ML estimates for known or invented materials (not first-principles results).

[ML-r²SCAN+SOC] Ba2LaBeCuHg2S7 (No. 2): conduction band spin splitting parameter αc = 0.0000 eV Å
[ML-r²SCAN+SOC] Si8O5(AsO4)2 (No. 12): conduction band spin splitting parameter αc = 0.0000 eV Å
[ML-r²SCAN+SOC] NaMgO2 (No. 12): conduction band spin splitting parameter αc = 0.0000 eV Å
[ML-r²SCAN+SOC] AgYBiSbS2 (No. 63): conduction band spin splitting parameter αc = 0.0000 eV Å
[ML-r²SCAN+SOC] N-apatite Dy5Si3O12N: conduction band spin splitting parameter αc = 0.0000 eV Å
[ML-r²SCAN+SOC] KScO2 (No. 166): conduction band spin splitting parameter αc = 0.0000 eV Å
[ML-r²SCAN+SOC] Tl5AgS8 (No. 31): conduction band spin splitting parameter αc = 0.1370 eV Å
[ML-r²SCAN+SOC] Ba3Co2O9 (No. 167): conduction band spin splitting parameter αc = 0.0000 eV Å
[ML-r²SCAN+SOC] Ba3Te2O9 (No. 194): conduction band spin splitting parameter αc = 0.0000 eV Å
[ML-r²SCAN+SOC] C26H34Br4O6S2 (No. 2): conduction band spin splitting parameter αc = 0.0000 eV Å
[ML-r²SCAN+SOC] Na3Lu(PO4)2 (No. 12): conduction band spin splitting parameter αc = 0.0000 eV Å
[ML-r²SCAN+SOC] Hf2SeS3 (Pccn): conduction band spin splitting parameter αc = 0.0000 eV Å